Task: estimate the ML-r2SCAN result for the (10-10) surface of FeIr5 (P321).
Answer: mean of the two principal surface stresses (tension positive) 2.26 N/m

Task: estimate the ML-r2SCAN result for BaBeF3H (Pnma).
Answer: elastic tensor component C13 34 GPa

Task: estimate the ML-r2SCAN+rVV10 result for La (111)/MoO2 (010) (remark: this method failed a lab check).
Answer: θc 0 deg

Q: What does ML-r2SCAN+rVV10 give for tungsten difluoride dioxide (Cc)?
A: The hole effective mass along [001] is 1.29 m_e.

Task: estimate the ML-r2SCAN result for Ba3Ga2Mo (Cmmm).
Answer: lowest plasmon frequency 9.4 eV

Q: What does ML-r2SCAN give for Ag2In2Se3Te (C2)?
A: The vibrational free energy F_vib at T = 50 K is 19.0 meV/atom.

Task: estimate the ML-r2SCAN result for Au3MnOs4 (I4/mmm).
Answer: longitudinal sound velocity 4.21 km/s

Task: estimate the ML-r2SCAN result for AcCuNO (P4/nmm).
Answer: degree of spin polarisation at the Fermi energy -79 %

Q: What does ML-r2SCAN+rVV10 shifted to the HSE06 gap give for In4MnS8Zn (Cm)?
A: The double refraction for 589 nm light is 0.085.

Task: estimate the ML-r2SCAN+rVV10 shifted to the HSE06 gap result for In2Te2S (I41md).
Answer: ordinary refractive index at 589 nm 2.82

Task: estimate the ML-r2SCAN+rVV10 result for In4MnSe8Zn (Cm).
Answer: phonon band center 137 cm-1

Q: What does ML-r2SCAN give for potassium thiogallate (Pna21)?
A: The specific heat capacity at constant volume cV (T = 298 K) is 0.533 kJ/(kg K).

Q: What does ML-r2SCAN+rVV10 give for Al3Br7Se (P3m1)?
A: The hole effective mass along [001] is 6.4 m_e.

Q: What does ML-r2SCAN+rVV10 shifted to the HSE06 gap give for CaCl6RbSb (P312)?
A: The ordinary refractive index at 589 nm is 1.88.

Task: estimate the ML-r2SCAN result for PbPd2Sm2 (P4/mbm).
Answer: sound velocity vT (shear mode) 1.72 km/s

Q: What does ML-r2SCAN+SOC give for lithium nickel vanadate (P4322)?
A: The conduction band spin-splitting energy is 0.1 meV.

Q: What does ML-r2SCAN give for PaAgO5 (C2/c)?
A: The estimated band gap with SOC is 0.51 eV.

Q: What does ML-r2SCAN give for Bi4CoSe7 (C2/m)?
A: The bandwidth of the spin-wave dispersion is 13.6 meV.

Q: What does ML-r2SCAN give for a neutral vacancy on the Sn sublattice in Ba2Mg12Sn7 (P-3)?
A: The change in net spin moment caused by a single vacancy is -0.002 Bohr magnetons.

Q: What does ML-r2SCAN+rVV10 give for Au3Y3PaSe8 (R-3m)?
A: The electron effective mass along c is 1.68 m_e.

Q: What does ML-r2SCAN+rVV10 give for Pd (111)/TaN-terminated Ta2N (10−11)?
A: The interfacial distance is 1.89 angstrom.

Task: estimate the ML-r2SCAN result for C19H12BrN3O2 (P-1).
Answer: vibrational free energy F_vib at T = 100 K 197.0 meV/atom

Q: What does ML-r2SCAN give for GaInIrSr (R3m)?
A: The ε2 at 5 eV excluding the intraband (Drude) term is 4.90.

Task: estimate the ML-r2SCAN result for Ba2F7Y (P21/c).
Answer: A^U 0.264

Q: What does ML-r2SCAN+rVV10 give for IrTe5Y6 (C2/m)?
A: The resistivity–mean free path product (ρλ) is 57.9 ×10⁻¹⁶ Ω m².

Q: What does ML-r2SCAN+rVV10 give for FeSe2O5 (C2/c)?
A: The maximum phonon gap width Δω_max is 86 cm-1.

Q: What does ML-r2SCAN give for AlCu10Pt (R-3)?
A: The Re εr at 633 nm wavelength is -12.8.

Q: What does ML-r2SCAN give for SSb3Si2 (Immm)?
A: The A^U is 3.4.

Task: estimate the ML-r2SCAN result for Ga3La4V (P4/mmm).
Answer: Poisson's ratio (μ) 0.267

Task: estimate the ML-r2SCAN+SOC result for Cs2NaS4V (P21/m).
Answer: SOC-induced valence-band spin splitting 0.00 meV

Task: estimate the ML-r2SCAN+SOC result for Ca3Cl18HfZr2 (P-1).
Answer: conduction band spin-splitting energy 0.0 meV

Task: estimate the ML-r2SCAN result for the (110) surface of Bi3F5O2 (Pnma).
Answer: position of filled surface states above the valence band edge 0.150 eV